According to ML-r2SCAN+rVV10, C$_{11}$H$_{9}$BrI$_{3}$N (P$\bar{1}$) has an electron effective mass m* of 4 m0.

According to ML-DFT-r2SCAN, KNaNp$_{6}$O$_{18}$ (P$\bar{1}$) has an electron effective mass m* of 6 m0.

According to ML-r2SCAN+rVV10, ordered Si$_{0.75}$Ge$_{0.25}$S (Pm) has an electron effective mass m* of 0.4 m0.

According to ML-DFT-r2SCAN, SrBiSbO$_{5}$ (P2$_{1}$/c) has an electron effective mass m* of 0.8 m0.

At the ML-r2SCAN+rVV10 level, TlCdBr$_{2}$F (P2$_{1}$/m) shows an electron effective mass m* of 0.6 m0.

At the ML-DFT-r2SCAN level, Lu$_{2}$Zn$_{2}$O$_{5}$ (Pc) shows an electron effective mass m* of 0.4 m0.

According to ML-r2SCAN+rVV10, RbMgBr$_{2}$Cl (Cm) has an electron effective mass m* of 0.4 m0.

At the ML-r2SCAN+rVV10 level, LiLaIn$_{2}$Br$_{6}$ (R3) shows an electron effective mass m* of 13 m0.

At the ML-r2SCAN+rVV10 level, MgCd2Br6 (C2/m) shows an electron effective mass m* of 0.3 m0.

At the ML-DFT-r2SCAN level, Ca$_{4}$BeCdSb$_{2}$As$_{2}$ (C2/c) shows an electron effective mass m* of 0.6 m0.

According to ML-DFT-r2SCAN, CaGe(BO$_{3}$)$_{2}$ (C2/c) has an electron effective mass m* of 0.7 m0.

At the ML-r2SCAN+rVV10 level, B$_{32}$H$_{26}$Mn$_{2}$N$_{4}$O$_{10}$ (P$\bar{1}$) shows an electron effective mass m* of 14 m0.

At the ML-DFT-r2SCAN level, Sr$_{4}$TcO$_{6}$ (R$\bar{3}$c) shows an electron effective mass m* of 5 m0.

At the ML-r2SCAN+rVV10 level, C$_{3}$H$_{7}$Br$_{2}$NO$_{2}$Pb (P2$_{1}$/c) shows an electron effective mass m* of 0.6 m0.

At the ML-DFT-r2SCAN level, RbO$_{3}$ (I4/mcm) shows an electron effective mass m* of 16 m0.

At the ML-r2SCAN+rVV10 level, Ag$_{2}$AlSbSe$_{4}$ (I$\bar{4}$) shows an electron effective mass m* of 0.7 m0.

At the ML-r2SCAN+U+rVV10 level, V$_{3}$P$_{2}$O$_{9}$ (P4bm) shows an electron effective mass m* of 12 m0.

At the ML-r2SCAN+rVV10 level, Ba$_{4}$Bi$_{4}$Se$_{11}$ (Pnnm) shows an electron effective mass m* of 0.5 m0.

At the ML-DFT-r2SCAN level, SrCaZrPbO6 (P-1) shows an electron effective mass m* of 0.6 m0.

According to ML-r2SCAN+rVV10, La4H6EuN3S7 (P3221) has an electron effective mass m* of 13 m0.

According to ML-r2SCAN+U, BaCu$_{2}$Sn$_{2}$O$_{7}$ (I4/mmm) has an electron effective mass m* of 1.7 m0.

At the ML-r2SCAN+U level, Bi$_{2}$Ni(SeO$_{4}$)$_{2}$·6H$_{2}$O (P2$_{1}$/c) shows an electron effective mass m* of 3 m0.

At the ML-DFT-r2SCAN level, Ag3NbO4 (P-1) shows an electron effective mass m* of 0.8 m0.

At the ML-r2SCAN+U level, Sr$_{2}$Mn$_{2}$Co$_{3}$O$_{11}$ (Ima2) shows an electron effective mass m* of 5 m0.